Surrogate-model predictions

crystal, functional, separation work [J/m2]
Dy (10-10)/NbSe2 (0001), ML-predicted r²SCAN+rVV10, 2.47
Pm (0001)/CrO2 (110), ML-predicted r²SCAN+rVV10, 3.83
Co2AlSi2 (0001)/NbP (101), ML-predicted r²SCAN+rVV10, 2.74
TaN (11-20) [P-62m]/LaSe (100), ML-predicted r²SCAN+rVV10, 2.23